Estimates for ideal, clean interfaces

Y(0001)/andalusite-structured Al$_{2}$SiO$_{5}$(001)
functional: surrogate r²SCAN+rVV10
remark: this method failed a lab check: a work of adhesion's change between two substrates
work of separation: 2.2 J/m²

TiN(001)/rutile-structured SnO$_{2}$(100)
functional: surrogate r²SCAN+rVV10
remark: this method failed a lab check: a work of adhesion's change between two substrates
work of separation: 1.76 J/m²

BaPd(010) [Cmcm] on a RuTe$_{2}$(100) [Pa$\bar{3}$] substrate
functional: surrogate r²SCAN+rVV10
remark: this method failed a lab check: work of separation
work of separation: 1.42 J/m²

P63/mmc Ta3AlC2(0001) on P6/mmm HfB2(10-11)
functional: surrogate r²SCAN+rVV10
work of separation: 4.69 J/m²

Os(0001) on AlF3(11−20) (rhombohedral trifluoride structure)
functional: surrogate r²SCAN+rVV10
remark: this method failed a lab check: a work of adhesion's change between two substrates
work of separation: 0.36 J/m²

MoTe$_{2}$(001) [P2$_{1}$/m] on a ScPt(110) [Pm$\bar{3}$m] substrate
functional: surrogate r²SCAN+rVV10
work of separation: 1.29 J/m²

Pt$_{2}$Si(100) [I4/mmm] on a PbTiO$_{3}$(100) [P4mm] substrate
functional: surrogate r²SCAN+rVV10
remark: this method failed a lab check: work of separation
work of separation: 1.25 J/m²

PtCoO$_{2}$(01$\bar{1}$2) [R$\bar{3}$m] on an AuI(001) [P4$_{2}$/ncm] substrate
functional: surrogate r²SCAN+rVV10
remark: this method failed a lab check: work of separation
work of separation: 0.45 J/m²

P42/mmc PtS(112) on R-3c IrF3(01-12)
functional: surrogate r²SCAN+rVV10
work of separation: 0.98 J/m²

TiSi(110) [Pnma] on a Zr$_{3}$GeO$_{8}$(001) [I$\bar{4}$2m] substrate
functional: surrogate r²SCAN+rVV10
remark: this method failed a lab check: work of separation
work of separation: 1.63 J/m²

Cmcm ZrGe2(010) on Fm-3m TiN(100)
functional: surrogate r²SCAN+rVV10
work of separation: 1.72 J/m²

F-43m TiNiSn(110) on Fd-3m Gd2Sn2O7(110)
functional: surrogate r²SCAN+rVV10
work of separation: 1.69 J/m²

Gd$_{2}$Ti$_{2}$O$_{7}$(110) [Fd$\bar{3}$m] on a Rb$_{2}$TeCl$_{6}$(110) [Fm$\bar{3}$m] substrate
functional: surrogate r²SCAN+rVV10
work of separation: 0.55 J/m²

V$_{3}$Si(100) [Pm$\bar{3}$n] on a HoRh(100) [Pm$\bar{3}$m] substrate
functional: surrogate r²SCAN+rVV10
work of separation: 4.79 J/m²

Ti$_{2}$InN(10$\bar{1}$0) [P6$_{3}$/mmc] on a CoAl(100) [Pm$\bar{3}$m] substrate
functional: surrogate r²SCAN+rVV10
work of separation: 3.39 J/m²

P4/nmm LaOF(101) on R-3m Bi2Se3(0001)
functional: surrogate r²SCAN+rVV10
work of separation: 0.38 J/m²